{"formula": "Ga2Tb2PbSe8", "sg": "Cc", "xc": "ML-r2SCAN", "ε∞": 8.4}
{"formula": "SnMg2O4", "sg": "R-3", "xc": "ML-HSE06", "ε∞": 2.83}
{"formula": "GaMgF5", "sg": "P212121", "xc": "ML-r2SCAN", "ε∞": 2.08}
{"formula": "Ti4Ca2Rb2P6O25", "sg": "C2/m", "xc": "ML-HSE06", "ε∞": 3.03}
{"formula": "NaK3P2O7", "sg": "C2221", "xc": "ML-r2SCAN", "ε∞": 2.29}
{"formula": "NbGaCa2O6", "sg": "I4/m", "xc": "ML-HSE06", "ε∞": 4.16}
{"formula": "AlLu7Ni8O16", "sg": "P1", "xc": "ML-r2SCAN", "ion-clamped dielectric constant (r²SCAN)": 7.36}
{"formula": "Nb5FeO14", "sg": "C2/m", "xc": "ML-HSE06", "ε∞": 4.82}